Calculated results with some random noise added

According to approximate HSE, Al_Si-Naᵢ in quartz (silicon dioxide) (space group #154) (remark: the host may rearrange around Al_Si–Na_i(-2); some electrons of Al_Si–Na_i(-2) may be the host's own; the host may rearrange around Na_i(-1)) has a complex binding energy (Al_Si⁻¹ + Naᵢ⁻¹ ⇌ (Al_Si–Naᵢ)⁻², positive if bound) of -0.33 eV. According to approximate HSE, O_N-V_Ga in hexagonal gallium(III) nitride has a complex binding energy (O_N⁺¹ + V_Ga⁻² ⇌ (O_N–V_Ga)⁻¹, positive if bound) of 2.32 eV. According to approximate HSE, N_O-Hᵢ in C-type scandia has a complex binding energy (N_O⁺² + Hᵢ⁺¹ ⇌ (N_O–Hᵢ)⁺³, positive if bound) of -0.12 eV. According to approximate HSE, La_Hf-Ta_Hf in monoclinic ordered Hf₀.₅Zr₀.₅O₂ (space group #7) (alloy in an ordered configuration) has a complex binding energy (neutral pair from neutral constituents, positive if bound) of 3.86 eV. At the approximate HSE level, Cu_Ga-In_Ga in ZB gallium(III) arsenide shows a complex binding energy (E_F at the CBM, positive if bound) of -0.12 eV. According to approximate HSE, In_Ga-Oᵢ in beta-gallium(III) oxide (space group #12) has a complex binding energy (In_Ga⁰ + Oᵢ⁰ ⇌ (In_Ga–Oᵢ)⁰, positive if bound) of -0.2 eV. According to approximate HSE, Cl_C-Ga_Si in 4H-silicon carbide has a complex binding energy (Cl_C⁻¹ + Ga_Si⁻¹ ⇌ (Cl_C–Ga_Si)⁻², positive if bound) of 0.91 eV. At the approximate HSE level, F_O-Hᵢ in bixbyite indium(III) oxide (space group #206) shows a complex binding energy (E_F at the CBM, positive if bound) of -0.72 eV. At the approximate HSE level, Sc_Al-Si_Al in wurtzite aluminum nitride (space group #186) shows a complex binding energy (Sc_Al⁰ + Si_Al⁺¹ ⇌ (Sc_Al–Si_Al)⁺¹, positive if bound) of 0.14 eV. At the approximate HSE level, Ge_Al-La_Al in alpha-aluminum oxide shows a complex binding energy (E_F at midgap, positive if bound) of 0.51 eV. At the approximate HSE level, As_Te-As_Te in zinc-blende cadmium telluride shows a complex binding energy (As_Te⁻¹ + As_Te⁻¹ ⇌ (As_Te–As_Te)⁻², positive if bound) of -0.43 eV. At the approximate HSE level, Zn on Ga's site next to Zn on Ga's site in zinc-blende GaP (space group F-43m) shows a complex binding energy (Zn_Ga⁻¹ + Zn_Ga⁻¹ + 2 h⁺ ⇌ (Zn_Ga–Zn_Ga)⁰, positive if bound) of 0.35 eV.